Estimates, from a fitted model

# ML-estimated lattice parameter a [nm]; ML-estimated formation enthalpy [eV per atom]; ML-estimated volume per atom [Å³/atom]
Fe2Co2C [Fd-3m]: 0.690 0.02 10.22
trigonal SrMg2EuH8 [P-3m1]: 0.4710 -0.50 12.09
cubic Sr2TiNiO6 [Pm-3m]: 0.4509 -2.68 11.40
cubic Cs2YAgCl6 [Fm-3m]: 1.129 -2.20 30.6
tetragonal HoMgGe [I4/mmm]: 0.5351 -0.72 21.9
tetragonal Rb3TlF5.4H0.6 [I4/mmm]: 0.850 -2.44 20.0
tetragonal Zr2Ni2AlSb [I-42d]: 0.661 -0.79 18.01
cubic Ru0.45Mg2.55InB [Pm-3m]: 0.662 -0.18 17.59
hexagonal SmClGd [P-62m]: 0.5389 -1.36 28.2
tetragonal Sr3Co2I2O5 [I4/mmm]: 0.4014 -2.20 18.00
cubic Sn0.4Te0.3Pb0.6Se0.7 [Fm-3m]: 0.5635 -0.43 29.6
tetragonal CaYbN2 [P4/nmm]: 0.3551 -1.37 14.65
tetragonal K3CrF7 [I41/a]: 0.809 -2.97 15.78
cubic MgGa2Ru [Fm-3m]: 0.651 -0.36 15.20
LiSeW [P63/mmc]: 0.3613 -0.67 17.09
tetragonal SiFeBi0.8Nd0.2PbO6 [P4mm]: 0.6244 -2.02 13.74
tetragonal La0.56Nd0.44Rh2P2 [I4/mmm]: 0.4285 -1.14 16.65
cubic MgSn3 [Pm-3m]: 0.4626 -0.14 25.5
CaFe0.3Rh1.7Si2 [I4/mmm]: 0.4279 -0.86 16.42
Sr2Na3C6N6O6F [P63/m]: 0.777 -1.34 12.30
hexagonal Zn0.13Co0.87S [P63mc]: 0.649 -0.57 16.10
hexagonal LaBiPt2 [P63/mmc]: 0.4884 -0.90 22.7
hexagonal Ba3Ti2AgF9 [P63/mmc]: 0.666 -3.43 16.17
trigonal Tl3Tc2Cl8 [P3121]: 0.839 -0.98 27.6